## Cr2AuN [Cmcm]
ML-r2SCAN results
plasma frequency: 2.62 eV